The numbers that follow are not calculations or measurements: all are machine-learned estimates of what the specified method would give. Some random noise has been added.

Surrogate r2SCAN interfacial work of separation for the Ca(111)/Al-ended Ti2AlC(0001) (211 MAX structure) interface after the addition of C at 1.00 monolayer coverage (remark: not checked against measurements): about 1.4 J/m².
The surrogate r2SCAN+rVV10 data give the relaxed film-substrate work of separation for the Ru(0001)/litharge-type PbO(001) junction incorporating an amount of Ti equivalent to 1/4 ML (remark: this method failed a lab check: a work of adhesion's change between two substrates) as 1.7 J/m2.
With surrogate r2SCAN, the relaxed separation work for the TiN(001)/Mo5Si3(101) (W5Si3 structure) junction incorporating 0.32 ML of S (remark: not checked against measurements) is 0.6 J/m2.
For reference, the surrogate r2SCAN+rVV10 relaxed work of adhesion for the W(110)/Si-ended 312 MAX-type Ti3SiC2(0001) interface with H at a dose of 1.2e15 cm^-2 (remark: this method has passed no lab check, and failed one on pairs that react) is 2.3 J/m².
In this work, the film-substrate work of separation (including relaxation, with the impurity remaining on the surface where it is more stable) for Ag(001) deposited over 4.3e14 atoms/cm² of S on β-gallia-type Ga2O3(100) (remark: this method failed a lab check: a work of adhesion's change between two substrates) at the surrogate r2SCAN+rVV10 level is 0.39 J/m².
